Properties predicted by machine learning

glassy Ge₀.₅₇As₀.₁₉Se₀.₂₄
functional: ML-DFT-r2SCAN
remark: a learned potential made the glass
static dielectric constant: 21.3

glassy Si₀.₇₈Al₀.₁₉Ca₀.₀₃O₁.₈₈
functional: ML-DFT-r2SCAN
remark: a learned potential made the glass
static dielectric constant: 4.51

glassy silicon magnesium boron oxynitride (Mg/(Si+Mg+B) = 0.37, B/(Si+Mg+B) = 0.1, N/(N+O) = 0.25)
functional: ML-DFT-r2SCAN
remark: a learned potential made the glass
static dielectric constant: 7.31

glassy Sn₀.₅₄Al₀.₂₅Si₀.₂₁O₁.₈₈
functional: ML-DFT-r2SCAN
remark: a learned potential made the glass
static dielectric constant: 10.8

amorphous Bi17Se54Te13S16
functional: ML-DFT-r2SCAN
remark: a learned potential made the glass
static dielectric constant: 19.9

glassy Ge₀.₂₃As₀.₂₅Se₀.₅₂
functional: ML-DFT-r2SCAN
remark: a learned potential made the glass
static dielectric constant: 10.9

glassy In₀.₀₅Si₀.₁₆Te₀.₇₉
functional: ML-DFT-r2SCAN
remark: a learned potential made the glass
static dielectric constant: 20.6

glassy Pb₀.₀₄Se₀.₈₂S₀.₁₄
functional: ML-DFT-r2SCAN
remark: a learned potential made the glass
static dielectric constant: 9.0

glassy Hf₀.₅₆Al₀.₁₈Zr₀.₁₄Si₀.₁₂O₁.₉₁
functional: ML-DFT-r2SCAN
remark: a learned potential made the glass
static dielectric constant: 15.6

amorphous Ge10Se61S20Te9
functional: ML-DFT-r2SCAN
remark: a learned potential made the glass
static dielectric constant: 8.9

glassy aluminum silicon yttrium oxynitride (Si/(Al+Si+Y) = 0.33, Y/(Al+Si+Y) = 0.1, N/(N+O) = 0.93)
functional: ML-DFT-r2SCAN
remark: a learned potential made the glass
static dielectric constant: 11.2

glassy Y₀.₄₃La₀.₂₄Ti₀.₁₈Ba₀.₁₅O₁.₅₁
functional: ML-DFT-r2SCAN
remark: a learned potential made the glass
static dielectric constant: 19.7

glassy hafnium silicon oxynitride (Si/(Hf+Si) = 0.27, N/(N+O) = 0.18)
functional: ML-DFT-r2SCAN
remark: a learned potential made the glass
static dielectric constant: 15.8

glassy Si₀.₃Al₀.₂₈Hf₀.₂₇Ca₀.₁₅O₁.₇₁
functional: ML-DFT-r2SCAN
remark: a learned potential made the glass
static dielectric constant: 9.7

amorphous In60Ge25Sn15 oxide
functional: ML-DFT-r2SCAN
remark: a learned potential made the glass
static dielectric constant: 14.1

glassy Ge₀.₃₆Sb₀.₀₉Se₀.₅₅
functional: ML-DFT-r2SCAN
remark: a learned potential made the glass
static dielectric constant: 18.4

amorphous Hf42B30Pd19Si9 oxide
functional: ML-DFT-r2SCAN
remark: a learned potential made the glass
static dielectric constant: 11.8

glassy silicon calcium oxynitride (Ca/(Si+Ca) = 0.19, N/(N+O) = 0.32)
functional: ML-DFT-r2SCAN
remark: a learned potential made the glass
static dielectric constant: 7.29

glassy Ag₀.₃₃As₀.₁₂Se₀.₅₅
functional: ML-DFT-r2SCAN
remark: a learned potential made the glass
static dielectric constant: 21.5

glassy Ga₀.₂₆Ge₀.₀₇Si₀.₂₇Se₀.₄
functional: ML-DFT-r2SCAN
remark: a learned potential made the glass
static dielectric constant: 13.2

amorphous Hf49Ti30W21 oxide
functional: ML-DFT-r2SCAN
remark: a learned potential made the glass
static dielectric constant: 18.4

glassy Zn₀.₇₃Ta₀.₂₇O₁.₄₁
functional: ML-DFT-r2SCAN
remark: a learned potential made the glass
static dielectric constant: 15.9

glassy Zn₀.₉₁In₀.₀₆Ga₀.₀₃Ox
functional: ML-DFT-r2SCAN
remark: a learned potential made the glass
static dielectric constant: 12.4

glassy silicon lanthanum oxynitride (La/(Si+La) = 0.11, N/(N+O) = 0.58)
functional: ML-DFT-r2SCAN
remark: a learned potential made the glass
static dielectric constant: 9.1